Learned estimates of DFT results

LaSr3SbTe3 (P2, no. 3)
functional: ML-r2SCAN+rVV10
remark: without LO-TO splitting
highest phonon wavenumber at q = 0 (without LO–TO splitting): 147 1/cm

Bi5SiO3 (P21)
functional: ML-r2SCAN meta-GGA
modulus of elasticity in shear: 12 GPa

potassium hexafluorosilicate (Fm-3m, no. 225)
functional: ML-r2SCAN meta-GGA
hole effective mass: 13 m₀

Pt3YSi2 (Imma, no. 74)
functional: ML-r2SCAN meta-GGA
modulus of elasticity in shear: 62 GPa

Ni3Zr2Si5 (Ibam, no. 72)
functional: ML-r2SCAN meta-GGA
plasma frequency: 2.5 eV

HgCs2GeBr6 (P2, no. 3)
functional: ML-r2SCAN+rVV10
effective mass of electrons: 0.3 m₀

P4N5 (I4/m, no. 87)
functional: ML-r2SCAN meta-GGA
mean linear CTE at 300 K: 5 10⁻⁶/K

AgInB2F8 (P-3, no. 147)
functional: ML-r2SCAN meta-GGA
hole effective mass: 8 m₀

Cu3Fe5Mg2H5O10F10 (P-1, no. 2)
functional: ML-r2SCAN+U
effective mass of electrons: 16 m₀

In5Cu5Ba2 (Amm2, no. 38)
functional: ML-r2SCAN meta-GGA
plasma frequency: 3.2 eV

Ta5B6 (Cmmm, no. 65)
functional: ML-r2SCAN meta-GGA
ρ(300 K): 11 μΩ cm

CuI(110) (F-43m)/BaNiF6(10-10) (R-3m)
functional: ML-r2SCAN+rVV10
remark: this method failed a lab check
work of interfacial separation: 0.4 J/m²

Dy2Hg3Ge2Ru2 (P4/nmm)
functional: ML-r2SCAN meta-GGA
modulus of elasticity in shear: 32 GPa

HfNa2Si2O7 (P-1, no. 2), Nb atom occupying a Hf lattice site (Nb_Hf)
functional: ML-HSE06 hybrid DFT
remark: further charges may be stable
(0/-) charge transition level above the VBM: 5.3 eV

Ca8Nb3Ni3P12Rh17(20-25) (R3m, no. 160)
functional: ML-r2SCAN meta-GGA
surface energy: 1.5 J/m²

CaOHF (P2_12_12_1, no. 19)
functional: ML-HSE06 hybrid DFT
estimated band gap Eg: 7.2 eV